formula  space group  case  theory  E_surf [J m⁻²]
Ag3 Se4 Te1  C2/m, no. 12  (100) facet  ML-r²SCAN  0.3